Predictions of a model fitted to DFT for possibly hypothetical materials.

We ran ML-r2SCAN+rVV10 on non-crystalline Y₀.₉₆Zr₀.₀₄O₁.₅₂ (remark: a learned potential made the glass) and found that its Young's modulus of elasticity is 112 GPa.

When Sr₂PdSn₈ (P4/mmm, no. 123) is calculated with ML-r2SCAN meta-GGA, the intraband plasma frequency is 4.13 eV.

We ran ML-r2SCAN meta-GGA on Bi₇P₃O₁₈ (P1, no. 1) and found that its B0 is 60 GPa.

We ran ML-r2SCAN+U+rVV10 on MnNpI₆ (P3̄1m, no. 162) and found that its electron effective mass is 10.2 m0.

We ran ML-r2SCAN+rVV10 on non-crystalline Te₀.₇₈Ge₀.₁₆Sb₀.₀₆ (remark: a learned potential made the glass) and found that its Young's modulus of elasticity is 19.7 GPa.

We ran ML-r2SCAN with HSE06 band edges on N on O's site in La2(SeO3)3 (Pnma) (remark: further charges may be stable) and found that its (0/-1) CTL above the VBM is 1.91 eV.

We ran ML-DD-RSH-CAM on the Fe_Mn defect in MgMnFeO₄ (P4₁22, no. 91) (remark: further charges may be stable) and found that its (0/-1) CTL above the VBM is 3.03 eV.

We ran ML-r2SCAN meta-GGA on CaYAu5Si2 (P4/nmm) and found that its intraband plasma frequency is 4.54 eV.

When Au(001) on ThO2(111) (fluorite structure) is calculated with ML-r2SCAN+rVV10 with HSE06 band edges, the electron injection barrier is 3.19 eV.

When C₁₄H₁₈BrNO₃ (P1̄, no. 2) is calculated with ML-HSE06 hybrid DFT, the estimated energy gap is 4.16 eV.

We ran ML-r2SCAN+rVV10 on Rb₃In₃Te₃Pd₆I₁₀ (P4/mmm, no. 123) and found that its estimated energy gap is 0.19 eV.

When amorphous S73Sr27 oxide is calculated with ML-r2SCAN meta-GGA (remark: a learned potential made the glass), the ΔE_form is -2.37 eV atom⁻¹.